Q: What does ML-DFT (r2SCAN) give for Ta<sub>4</sub>AlSi (I422)?
A: The shear sound velocity is 3.09 km s⁻¹.

Task: estimate the ML-DFT (r2SCAN) result for GdCoAu2 (Cmcm).
Answer: shear sound velocity 1.67 km s⁻¹

Task: estimate the ML-r2SCAN+rVV10 result for Rb2TiI6 (rubidium titanium iodide) (Fm-3m, #225).
Answer: shear sound velocity 1.20 km s⁻¹

Task: estimate the ML-r2SCAN+rVV10 result for CuCo<sub>2</sub>Te<sub>6</sub> (P-31m).
Answer: shear sound velocity 1.77 km s⁻¹

Q: What does ML-DFT (r2SCAN) give for ZrMn4As (F-43m)?
A: The shear sound velocity is 2.79 km s⁻¹.

Task: estimate the ML-r2SCAN+rVV10 result for Hg26H22CuN4O10 (P-1).
Answer: shear sound velocity 1.060 km s⁻¹

Task: estimate the ML-DFT (r2SCAN) result for LaB3Si2 (P6/mmm).
Answer: shear sound velocity 4.83 km s⁻¹

Task: estimate the ML-DFT (r2SCAN) result for BaPdZnSb<sub>2</sub> (P4/nmm).
Answer: shear sound velocity 1.87 km s⁻¹

Task: estimate the ML-DFT (r2SCAN) result for Mg<sub>2</sub>Zr<sub>2</sub>Cd<sub>9</sub>B<sub>2</sub>Pd<sub>9</sub> (P4/mmm).
Answer: shear sound velocity 2.09 km s⁻¹

Task: estimate the ML-DFT (r2SCAN) result for LaCo6Ge4 (P-6m2).
Answer: shear sound velocity 2.98 km s⁻¹

Task: estimate the ML-DFT (r2SCAN) result for Ti<sub>3</sub>Ir (Cmcm).
Answer: shear sound velocity 2.64 km s⁻¹

Task: estimate the ML-DFT (r2SCAN) result for InTiNi (P4/nmm).
Answer: shear sound velocity 2.56 km s⁻¹